The following values are all machine-learning estimates of the named functional's results, rather than calculations or measurements. Some random noise has been added.

The binding energy (positive if they attract) (between neutral defects) obtained with estimated DFT-HSE06 for a vacancy of As next to interstitial N in zinc-blende GaAs (F-43m) is about 4.4 eV.
The estimated r2SCAN+rVV10 result for the interfacial work of separation of the Pd(111)/Mo2C(101) junction incorporating oxygen at 0.21 monolayer coverage (remark: this method has passed no lab check, and failed one on pairs that react) is 2.6 J/m².
For In(101) on Mo2N(100) with 13.4 atoms/nm² of hydrogen trapped beneath the film (remark: this method has passed no lab check, and failed one on pairs that react), we find the estimated r2SCAN+rVV10 work of separation to be about 0.8 J/m².
Q: What is the estimated DFT-HSE06 attachment energy (one extra neutral interstitial joining a neutral cluster, positive if bound) for the Pt_i defect added to a dopant-vacancy complex of composition BiV in Si? A: 3.89 eV.
For a single hydrogen atom replacing Mo paired with hydrogen occupying one Mo site at nearest-neighbour distance in monolayer MoTe2, the estimated DFT-HSE06 neutral-pair binding energy is 1.20 eV.
Estimated DFT-HSE06 binding energy Eb (positive = bound) for neutral pair from neutral constituents for an As–La defect pair (As_Ge–La_Ge) in germanium (Ge): 1.62 eV.
The estimated DFT-HSE06 result for the pair binding energy (positive means attraction) for neutral pair from neutral constituents of a germanium–vacancy defect pair (Ge(Ga)–V(O)) in InGaZnO4 (P2/m, No. 10, ordered mixed crystal) is about 0.47 eV.
Q: What is the estimated DFT-HSE06 binding energy (positive if they attract) (between neutral defects) for a Cr–Y defect pair (Cr_Si–Y_Ge) in zinc blende Si0.5Ge0.5 (compositionally ordered alloy)? A: about 2.4 eV.
Evaluating the association energy for neutral defects (positive means attraction) for carbon in an interstitial position next to ruthenium in an interstitial position in germanium (Ge) with estimated DFT-HSE06 gives 1.7 eV.
Estimated DFT-r2SCAN | an extra ruthenium atom between lattice sites at the plane of contact between YGe (CrB type) and SiGe(001) (remark: an idealized interface) | interface segregation energy | about -2.70 eV
The entry for the complex formed by an oxygen vacancy and hafnium-site tantalum in HfSiO₄ (hafnium(IV) silicate) (I4₁/amd) records the estimated DFT-HSE06 binding energy (positive if they attract) (between neutral defects) as 0.09 eV.
In estimated DFT-r2SCAN, the interface segregation energy associated with a substitutional nitrogen atom at the buried interface of amorphous Hf0.7Al0.3O1.59N0.18-covered SiGe(001) (remark: an idealized interface; a learned potential made the glass) is -1.57 eV.
What does estimated DFT-HSE06 give for the binding energy of the complex for neutral defects (positive means attraction) of Ru at an interstitial site adjacent to Al at an interstitial site in zinc-blende Si0.5Ge0.5 (F-43m, modeled as an ordered alloy)? 1.2 eV.
If you need the interface segregation energy (lowest-energy interface site minus semiconductor bulk site) for the Zn_i defect located at the Si(111)/TiNi2Ga (relaxed from COD 1522461) boundary (remark: an idealized interface), estimated DFT-r2SCAN gives about -0.87 eV.
Property: segregation energy per dopant atom; system: one palladium atom in an interstitial position at the interface that Si(001) forms with W (remark: an idealized interface); estimated DFT-r2SCAN value: -1.51 eV.
Entry for the W(110)/ZrN(001) junction incorporating 1.3e15 atoms/cm² of nitrogen (remark: this method has passed no lab check, and failed one on pairs that react): estimated r2SCAN+rVV10 work of adhesion (energy per area to part the interface into relaxed surfaces, leaving the impurity where the energy is lower) = about 3.4 J/m².
Estimated segregation energy per dopant atom for sulfur on a host lattice site at an interface site in the YIn3/Si(001) stack (remark: an idealized interface) (estimated DFT-r2SCAN): -2.9 eV.
Estimated r2SCAN+rVV10 puts the interfacial work of separation (both surfaces relaxed, impurity retained by the one that binds it more strongly) for an interface holding an amount of chlorine equivalent to 1.00 ML between W(110) and polar orthorhombic hafnia-structured HfO2(210) (remark: this method failed a lab check: a work of adhesion's change between two substrates) at about 0.9 J/m².
